InBiAsPO8 [P1, triclinic]
functional: ML-DFT (r2SCAN)
effective mass (holes): 2.97 mₑ

Cs2GdBiS4 [P2/m, monoclinic]
functional: ML-r2SCAN+rVV10
effective mass (holes): 1.00 mₑ

LiCuMgSe2 [P3m1, trigonal]
functional: ML-r2SCAN+rVV10
effective mass (holes): 0.90 mₑ

NaNb3O5F6 [C2/c]
functional: ML-DFT (r2SCAN)
effective mass (holes): 4.2 mₑ

Na2MnGeS4 [I-4, tetragonal]
functional: ML-DFT (r2SCAN)
effective mass (holes): 5.3 mₑ

AlZnBiSe2O2 [P-3m1, trigonal], carriers: holes
functional: ML-HSE06 with spin-orbit coupling where it matters, averaged at 300 K, over all directions
average effective mass of holes with the HSE06 hybrid functional: 0.51 mₑ

NiCu2O4 [Fdd2, orthorhombic]
functional: ML-r2SCAN+U
effective mass (holes): 4.6 mₑ

Ca7In3N9 [P21/m]
functional: ML-DFT (r2SCAN)
effective mass (holes): 2.00 mₑ

Np2TeO8 [C2/m, monoclinic]
functional: ML-DFT (r2SCAN)
effective mass (holes): 4.5 mₑ

Rb2OsBrCl5 [I4mm, tetragonal]
functional: ML-r2SCAN+rVV10
effective mass (holes): 2.74 mₑ

YIrCl6 [C2, monoclinic]
functional: ML-r2SCAN+rVV10
effective mass (holes): 3.15 mₑ

Y2MgHf2O8·2H2O [P-1]
functional: ML-DFT (r2SCAN)
effective mass (holes): 3.17 mₑ

RaBiCuO2(BO3) [P4bm, tetragonal]
functional: ML-DFT (r2SCAN)
effective mass (holes): 0.85 mₑ

MgCdZn2P4 [P21, monoclinic]
functional: ML-DFT (r2SCAN)
effective mass (holes): 0.56 mₑ

CsRbSi2Te4 [Fmm2]
functional: ML-HSE06 with spin–orbit coupling
effective mass (holes): 1.61 mₑ

TlMgCl3 [Pnma, orthorhombic]
functional: ML-r2SCAN+rVV10
effective mass (holes): 1.44 mₑ

Rb5Y2Ge5Bi3O20 [P312, trigonal]
functional: ML-DFT (r2SCAN)
effective mass (holes): 2.75 mₑ

Y2MgPdO6 [P21/c]
functional: ML-DFT (r2SCAN)
effective mass (holes): 2.80 mₑ

Ba3B2Te6 [C2/c, monoclinic]
functional: ML-r2SCAN+rVV10
effective mass (holes): 0.71 mₑ

RbZnScSe3 [Cmcm]
functional: ML-r2SCAN+rVV10
effective mass (holes): 0.57 mₑ

YAc2PaO8 [P2/m, monoclinic]
functional: ML-DFT (r2SCAN)
effective mass (holes): 1.87 mₑ

TbB3O6 [Ibam, orthorhombic]
functional: ML-r2SCAN+rVV10
effective mass (holes): 1.84 mₑ

LiGe2NH2 [Pnma, orthorhombic]
functional: ML-DFT (r2SCAN)
effective mass (holes): 0.57 mₑ

Sc(CS2)Br [P21/m, monoclinic]
functional: ML-DFT (r2SCAN)
effective mass (holes): 1.34 mₑ